The point defect Ti_{O} in orthorhombic Bi2SiO5 in Cmc2_1, #36 was studied in ML-hybrid DFT (HSE06) (remark: further charges may be stable), where its transition level above valence band (0/-1) equals 3.2 eV. Within ML-hybrid DFT (HSE06), the point defect Mg_{Y} in orthorhombic YSi3N5 in P2_12_12_1, #19 (remark: further charges may be stable) is found to have a transition level above valence band (0/-1) of 1.0 eV. Within ML-hybrid DFT (HSE06), the point defect V_{N} in orthorhombic Y2ScN3 in Immm, #71 (remark: further charges may be stable) is found to have a transition level above valence band (0/-1) of 1.6 eV. Within ML-hybrid DFT (HSE06), the point defect Sb_{i} in orthorhombic GaB4Sb5 in Imm2, #44 (remark: further charges may be stable) is found to have a transition level above valence band (0/-1) of 0.5 eV. Within ML-hybrid DFT (HSE06), N on Se's site in Cd2SeS in P-4m2 (remark: further charges may be stable) is found to have a transition level above valence band (0/-1) of 0.4 eV. Within ML-r2SCAN with HSE06 band edges, the point defect Mg_{Y} in orthorhombic Y3ScO6 in Cmc2_1, #36 (remark: further charges may be stable) is found to have a transition level above valence band (0/-1) of 1.2 eV. Within ML-DD-RSH-CAM, the point defect S_{In} in trigonal Sc2In3Al3S12 in P312, #149 (remark: further charges may be stable) is found to have a transition level above valence band (0/-1) of 1.5 eV. Within ML-r2SCAN+rVV10 with HSE06 band edges, the point defect Be_{Te} in monoclinic MgBe7Te8 in C2, #5 (remark: further charges may be stable) is found to have a transition level above valence band (0/-1) of 1.6 eV. The point defect V_{Li} in orthorhombic LiBSe2 in Pna2_1, #33 was studied in ML-hybrid DFT (HSE06) (remark: further charges may be stable), where its transition level above valence band (0/-1) equals 0.3 eV. W vacancy in WSe2 in P63/mmc was studied in ML-r2SCAN+rVV10 with HSE06 band edges (remark: further charges may be stable), where its transition level above valence band (0/-1) equals 0.5 eV. Within ML-hybrid DFT (HSE06), the point defect Ge_{As} in orthorhombic KAsTe in Amm2, #38 (remark: further charges may be stable) is found to have a transition level above valence band (0/-1) of 0.6 eV. Within ML-hybrid DFT (HSE06), the point defect N_{Te} in trigonal Tm2Mg6Te5Se4 in P3m1, #156 (remark: further charges may be stable; 4f levels left out) is found to have a transition level above valence band (0/-1) of 0.1 eV. The point defect Ni_{Mg} in orthorhombic MgCdTe2 in Pmn2_1, #31 was studied in ML-r2SCAN+rVV10 with HSE06 band edges (remark: further charges may be stable), where its transition level above valence band (0/-1) equals 1.5 eV. Si on P's site in ZnSiP2 in I-42d was studied in ML-r2SCAN with HSE06 band edges (remark: further charges may be stable), where its transition level above valence band (0/-1) equals 0.7 eV. Within ML-r2SCAN+rVV10 with HSE06 band edges, the point defect Nb_{Mo} in orthorhombic WMoS4 in Cmm2, #35 (remark: further charges may be stable) is found to have a transition level above valence band (0/-1) of 0.1 eV. Within ML-hybrid DFT (HSE06), the point defect Ca_{Na} in cubic Na3SbO3 in I-43m, #217 (remark: further charges may be stable) is found to have a transition level above valence band (0/-1) of 3.5 eV.